| crystal | theory | remark | energy of formation per atom [eV atom⁻¹] |
|---|---|---|---|
| amorphous Mg55Al37Ta8 oxide | ML-r2SCAN meta-GGA | a learned potential made the glass | -2.96 |
| amorphous Al65Y18Si17 oxide | ML-r2SCAN meta-GGA | a learned potential made the glass | -3.22 |
| amorphous Ta83Ga17 oxide | ML-r2SCAN meta-GGA | a learned potential made the glass | -2.78 |
| a-Ta15Si13.4Y5O55.9N10.7 | ML-r2SCAN meta-GGA | a learned potential made the glass | -2.72 |